Surrogate-model predictions

formula & theory & work of separation (WoS) [J/m^2] \\
\hline
AuZn(100)/HgIn(10-14) interface & ML-estimated r2SCAN+rVV10 & 1.69 \\
hexagonal La(0001)/PrHg(110) interface & ML-estimated r2SCAN+rVV10 & 1.76 \\
Au(110)/NbB(001) interface & ML-estimated r2SCAN+rVV10 & 3.21 \\
P-3m1 TiTe2(0001) on P63/mmc Ti2AlC(0001) & ML-estimated r2SCAN+rVV10 & 2.36 \\